Estimates for ideal, clean interfaces

AgMg(110) in contact with Y2Si2O7(111) (thortveitite structure); ML-r2SCAN+rVV10 (remark: this method failed a lab check: a work of adhesion's change between two substrates); work of separation 1.02 J m-2
DyH2(110) deposited on CoPt(001); ML-r2SCAN+rVV10; work of separation 2.73 J m-2
CoSi(111) deposited on MgI2(0001); ML-r2SCAN+rVV10 (remark: this method failed a lab check: work of separation); work of separation 0.47 J m-2
Mg(0001) on MgB-ended MgB2(10−14) (aluminium diboride structure); ML-r2SCAN+rVV10 (remark: this method has passed no lab check, and failed one on pairs that react); work of separation 1.73 J m-2
Sb(0001) deposited on RbHoSe2(0001); ML-r2SCAN+rVV10 (remark: this method failed a lab check: work of separation); work of separation 0.22 J m-2
ferroelectric orthorhombic HfO2(100) deposited on Bi2MgO6(100); ML-r2SCAN+rVV10; work of separation 1.91 J m-2
VTc(110) deposited on CuInSe2(101); ML-r2SCAN+rVV10 (remark: this method failed a lab check: work of separation); work of separation 2.35 J m-2
Pm-3m MgAg(100) on Pnma Ni2Si(100); ML-r2SCAN+rVV10; work of separation 3.01 J m-2
TiAl(101) deposited on SnTe(110); ML-r2SCAN+rVV10 (remark: this method failed a lab check: work of separation); work of separation 1.42 J m-2
P63/mmc Sr(10-11) on Fm-3m VN(100); ML-r2SCAN+rVV10; work of separation 1.22 J m-2
MoN(10-11) deposited on VN(100); ML-r2SCAN+rVV10; work of separation 2.81 J m-2
PtF4(110) deposited on SnSe2(0001); ML-r2SCAN+rVV10; work of separation 0.26 J m-2
K(100) deposited on HfC(100); ML-r2SCAN+rVV10; work of separation 0.55 J m-2
P-3m1 Sb2Te(0001) on Im-3m Cr(110); ML-r2SCAN+rVV10; work of separation 1.92 J m-2
SrGa4(103) deposited on Cr2AlC(10-10); ML-r2SCAN+rVV10; work of separation 1.66 J m-2
CoSi(111) deposited on PtSi(100); ML-r2SCAN+rVV10; work of separation 3.84 J m-2
LiC(101) deposited on SiB3(110); ML-r2SCAN+rVV10; work of separation 2.16 J m-2
Re(0001) deposited on NiSi(001); ML-r2SCAN+rVV10; work of separation 4.17 J m-2
Fm-3m YPo(100) on P42/mnm RuO2(110); ML-r2SCAN+rVV10; work of separation 3.5 J m-2
Y5Ge3(10-10) deposited on AlB2(0001); ML-r2SCAN+rVV10; work of separation 3.39 J m-2
YPt3(111) deposited on SnF4(001); ML-r2SCAN+rVV10 (remark: this method failed a lab check: work of separation); work of separation 0.93 J m-2
WC(10-11) deposited on Ir(111); ML-r2SCAN+rVV10; work of separation 5.13 J m-2
I4/mmm Pt2Si(112) on Pm-3m BaZrO3(100); ML-r2SCAN+rVV10 (remark: this method failed a lab check: work of separation); work of separation 1.28 J m-2
LaB6(111) deposited on AlInAs2(100) [zincblende (110)]; ML-r2SCAN+rVV10 (remark: this method failed a lab check: work of separation); work of separation 0.77 J m-2